# Learned estimates of DFT results for possibly hypothetical materials (not simulated directly)

Crystal, Space group, System, Method, Conduction-band effective mass [mₑ]
Na₄Np₃CeN₈, #166, -, ML-DFT-r2SCAN, 8.4
ScSbO₄, #18, -, ML-r²SCAN+rVV10, 0.47
Cd₃BeS₄, #31, carriers: electrons, "ML-HSE06 with spin-orbit coupling where it matters, over all directions", 0.230
Ca2ZnSbAs, P21/m, -, ML-r²SCAN+rVV10, 0.64
Cs₃Gd₃ZrS₈, #166, -, ML-r²SCAN+rVV10, 0.62
NdLaO₃, #160, -, ML-DFT-r2SCAN, 0.68
C₁₀H₇F₃N₂O₂S, #2, -, ML-r²SCAN+rVV10, 7.3
S₁₂H₁₁ClO, #9, -, ML-r²SCAN+rVV10, 4.0
La₃Hf₃Mn₃Bi₇S₂₁, #2, -, ML-r²SCAN+rVV10, 0.81
Pb3(B3O7)(TaO3), Pnma, -, ML-DFT-r2SCAN, 1.26
Li2Si2O5, Aem2, -, ML-DFT-r2SCAN, 0.57
Mn₆H₄Cl₂AgN₂S, #11, -, ML-r²SCAN+rVV10, 1.40